Predictions of a model fitted to DFT (not first-principles results):

We ran ML-r²SCAN on amorphous Al36Si35Sc29 oxide (remark: a learned potential made the glass) and found that its predicted energy gap including band tails is 4.26 eV.
When glassy Al<sub>2</sub>O<sub>3</sub>–SiO<sub>2</sub>–La<sub>2</sub>O<sub>3</sub> (65.8 mol% Al<sub>2</sub>O<sub>3</sub>, 29.1 mol% SiO<sub>2</sub>, 5.1 mol% La<sub>2</sub>O<sub>3</sub>) is calculated with ML-r2SCAN with HSE06's shift (remark: a learned potential made the glass; this method failed a lab check), the predicted optical band gap (Tauc) is 6.42 eV.
We ran ML-r2SCAN+rVV10 on an Y(0001)/HfSi(210) stack (remark: this method failed a lab check) and found that its interface separation energy is 2.75 J/m2.
We ran ML-r2SCAN with hybrid band edges on a-Si<sub>0.9</sub>Mg<sub>0.1</sub>O<sub>1.16</sub>N<sub>0.5</sub> on 4H-SiC (remark: a learned potential made the glass; this method failed a lab check) and found that its conduction-edge offset (insulator relative to the semiconductor) is 2.35 eV.
When the calcium copper tantalum carbide Ca<sub>4</sub>CuTa<sub>3</sub>C<sub>8</sub> (space group R-3m, rhombohedral) is calculated with ML-r²SCAN, the plasma energy ħω_p is 2.94 eV.
We ran ML-r²SCAN on an YZn/AlGaN<sub>2</sub>(000-1) Schottky contact and found that its interface energy E<sub>int</sub> is 0.03 J/m2.
When Ba<sub>8</sub>Hf<sub>3</sub>SbAs<sub>9</sub> (space group Cmcm, orthorhombic) is calculated with ML-r2SCAN+rVV10, the predicted band gap E<sub>g</sub> is 0.04 eV.
When Ti<sub>4</sub>PtMnAgAl (11-20) (space group R3m, rhombohedral) is calculated with ML-r²SCAN, the E<sub>vac</sub> − E<sub>F</sub> is 4.26 eV.